AgAuSe2S2 in P-1 was studied in ML-r²SCAN shifted to the HSE06 gap, where its coefficient of direct absorption for 589 nm light equals 33.3 per μm.
Within ML-r²SCAN+U+rVV10 shifted to the HSE06 gap, CsMgBr3 (caesium magnesium bromide) in P63/mmc is found to have a coefficient of direct absorption for 589 nm light of 0.0 per μm.